A fitted model's guesses for known or invented materials (not simulated directly).

Calculations on Ge4 Se3 in R-3m, No. 166 with ML-r2SCAN+rVV10 yield a vibrational free energy (100 K) of 17.3 meV/atom.

Calculations on B2 Mn1 Ti2 in P4/mbm, No. 127 with ML-r2SCAN meta-GGA yield a vibrational free energy (100 K) of 74.5 meV/atom.

With ML-r2SCAN meta-GGA, we obtain for Hf3 O12 Pb4 Sn1 in P-1, No. 2 a vibrational free energy (100 K) of 47.2 meV/atom.

With ML-r2SCAN meta-GGA, we obtain for PtSnO4 in I41md a vibrational free energy (100 K) of 72.5 meV/atom.

With ML-r2SCAN+rVV10, we obtain for C24H20BHo in I-42m a vibrational free energy (100 K) of 207.0 meV/atom.

With ML-r2SCAN+rVV10, we obtain for PdSe2 (palladium diselenide) in C2/m, No. 12 a vibrational free energy (100 K) of 21.3 meV/atom.

With ML-r2SCAN meta-GGA, we obtain for Fe7 Hf2 In2 Pd4 Y2 in P63/mmc, No. 194 a vibrational free energy (100 K) of 22.5 meV/atom.

Calculations on Bi3FeCr2O12 in C2/c with ML-r2SCAN+U yield a vibrational free energy (100 K) of 61.3 meV/atom.

Calculations on GaSnTe3 in R-3 with ML-r2SCAN+rVV10 yield a vibrational free energy (100 K) of 9.2 meV/atom.

With ML-r2SCAN meta-GGA, we obtain for Ni21 Rh7 Ru3 W1 in P-6m2, No. 187 a vibrational free energy (100 K) of 33.1 meV/atom.

Calculations on AuMnIn4O8 in R3m with ML-r2SCAN meta-GGA yield a vibrational free energy (100 K) of 53.8 meV/atom.

Calculations on Ca3BN3 in P63/m with ML-r2SCAN meta-GGA yield a vibrational free energy (100 K) of 74.1 meV/atom.